Output of a DFT surrogate for materials that may not exist (not calculations).

Task: estimate the ML-HSE06 hybrid DFT result for a W-for-Sb substitution in Ba3Sr3Sb2N2 (No. 194) (remark: further charges may be stable).
Answer: donor level (+1/0) above Ev 0.70 eV

Task: estimate the ML-r²SCAN+rVV10 result for Li2PtSn2 (I41/amd).
Answer: bulk modulus B0 73 GPa

Task: estimate the ML-r2SCAN meta-GGA result for the (103) surface of MgMn2Pd9 (P4/mmm).
Answer: surface energy per unit area 1.61 J/m^2

Task: estimate the ML-r²SCAN+rVV10 result for the (10-10) surface of Y6CoTe2 (No. 189).
Answer: work function φ 3.12 eV

Q: What does ML-r2SCAN meta-GGA give for the (11-20) surface of Ba2Mg6Mn2BeIn3 (No. 189)?
A: The meta-GGA (r2SCAN) adsorption energy for *H is -0.60 eV.

Task: estimate the ML-r2SCAN meta-GGA result for GdCu3O3 (No. 17).
Answer: bulk modulus B0 99 GPa

Task: estimate the ML-r2SCAN meta-GGA result for the (001) surface of Ti5TaRu4 (P4/mmm).
Answer: work function φ 3.68 eV

Task: estimate the ML-r²SCAN+rVV10 with HSE06 band edges result for a film of YOF(0001) on trigonal La2O3(0001).
Answer: VBM of YOF relative to La2O3 -0.62 eV

Task: estimate the ML-r2SCAN meta-GGA result for the (112) surface of NdTiGe (No. 129).
Answer: surface energy per unit area 1.35 J/m^2

Task: estimate the ML-r2SCAN meta-GGA result for simple hexagonal tin.
Answer: electron-phonon resistivity at 300 K 9.4 μΩ cm

Task: estimate the ML-r²SCAN+rVV10 result for the (110) surface of ZnGaGeSb3 (No. 44).
Answer: surface energy per unit area 0.66 J/m^2

Q: What does ML-r²SCAN+rVV10 with HSE06 band edges give for W(110) on NaTaO3(010) (orthorhombic perovskite structure)?
A: The ΦBn is 0.11 eV.

Q: What does ML-r2SCAN meta-GGA give for the (001) surface of ThMg4 (I4/mmm)?
A: The work function φ is 3.34 eV.

Q: What does ML-HSE06 hybrid DFT give for C12H20N2O2S (P21)?
A: The predicted energy band gap is 5.33 eV.

Task: estimate the ML-r²SCAN+rVV10 with HSE06 band edges result for P-3m1 ZrSe2(0001) on Pm-3m BaSnO3(100).
Answer: VBM of ZrSe2 relative to BaSnO3 0.63 eV

Q: What does ML-r2SCAN meta-GGA give for SrNi2In (No. 47)?
A: The bulk modulus B0 is 61 GPa.

Task: estimate the ML-r2SCAN meta-GGA result for Mn2Be6Si (No. 164).
Answer: predicted energy band gap 0.00 eV

Task: estimate the ML-r²SCAN+rVV10 result for Ta3NbV4O20 (No. 25).
Answer: CBM effective mass 0.84 m0

Task: estimate the ML-r²SCAN+rVV10 result for the (001) surface of Mg3SeO2 (No. 9).
Answer: surface energy per unit area 1.10 J/m^2

Q: What does ML-r2SCAN meta-GGA give for La3Ir2Zn2 (No. 65)?
A: The predicted energy band gap is 0.00 eV.

Q: What does ML-r²SCAN+rVV10 with HSE06 band edges give for Na vacancy in Na2ZnGeSe4 (I-4) (in the growth that favours it most) (remark: further charges may be stable)?
A: The ΔHf (EF = E_VBM + Eg/2) is 0.16 eV.

Task: estimate the ML-r²SCAN+rVV10 result for a-Mg52B42H6 (ρ = 2.423 g/cm³) (remark: a learned potential made the glass).
Answer: Young's modulus (Y) 108 GPa

Task: estimate the ML-HSE06 hybrid DFT result for rubidium perrhenate (No. 60).
Answer: predicted energy band gap 5.78 eV

Q: What does ML-r2SCAN meta-GGA give for Mg2NiAgGa4 (No. 164)?
A: The bulk modulus B0 is 82 GPa.